Estimated by a model fitted to DFT

At the ML-r²SCAN+rVV10 level, hexagonal manganese arsenide (10-10) on top of hexagonal LaGa2(10-12) shows a work of separation of 1.7 J/m².

At the ML-r²SCAN+rVV10 level, Al3Sc(111) bonded to O-terminated PdCoO2(0001) (remark: this method has passed no lab check, and failed one on pairs that react) shows a work of separation of 4.47 J/m².

According to ML-r²SCAN+rVV10, orthorhombic Ir2Si(001) on top of trigonal neodymium oxyselenide (01-11) (remark: this method failed a lab check: work of separation) has a work of separation of 1.49 J/m².

According to ML-r²SCAN+rVV10, P21/m HfTe3(001) on P21/c Pd7Se2(001) has a work of separation of 1.14 J/m².

At the ML-r²SCAN+rVV10 level, P6/mmm ThIr5(10-10) on I4/m Nb4N5(100) shows a work of separation of 2.9 J/m².

At the ML-r²SCAN+rVV10 level, hexagonal SrAg5(10-10) on top of tetragonal tin dioxide (101) (remark: this method failed a lab check: work of separation) shows a work of separation of 2.43 J/m².

At the ML-r²SCAN+rVV10 level, hexagonal beryllium(0001) on top of β′-TaRu(111) shows a work of separation of 5 J/m².

According to ML-r²SCAN+rVV10, δ-NbN(100) on top of trigonal SrMg2Bi2(10-11) (remark: this method failed a lab check: work of separation) has a work of separation of 0.91 J/m².